Formula  Space group  System  Method  Remark  Result
WMg3O6  R-3  thulium replacing tungsten (TmW), in the growth limit that most favours this defect  ML-r²SCAN with HSE06 band edges  further charges may be stable  defect formation energy at mid-gap 3.8 eV
Na4Ca2Mn6As4S13  I-42m  Ni on Mn's site  an ML model of the study of a defect (r²SCAN, against HSE06's band edges)  further charges may be stable  ΔHf of the defect at EF = E_VBM + Eg/2 in its most favorable growth limit 0.7 eV
Y5Ir2Zn  I4/mcm  -  ML-DFT (r2SCAN)  -  Drude plasma frequency 2.3 eV
(100) Nb2MgN4 surface  Fd-3m  from the bulk band edges  ML-DFT (r2SCAN)  -  ionization energy 5.2 eV
KTaO3–Na0.5K0.5TaO3 heterointerface grown on SrTiO3(001)  -  -  an ML model of a dielectric-dependent hybrid+SOC  this method failed a lab check  valence band lineup (KTaO3 measured from K0.5Na0.5TaO3) 0.0 eV
amorphous germanium-selenium-sulfur (18 at.% Ge, 61 at.% Se and 21 at.% S)  -  -  ML-r²SCAN+rVV10  a learned potential made the glass  elastic modulus (E) 12 GPa
rhombohedral YOF (0001) on orthorhombic SrBi2Ta2O9 (100)  -  -  ML-r²SCAN+rVV10 with HSE06 band edges  -  valence band lineup (YOF measured from SrBi2Ta2O9) 0.3 eV
Bi2AuK2Cs3  R-3m  -  ML-r²SCAN+rVV10  -  hole effective mass mp* 1.2 mₑ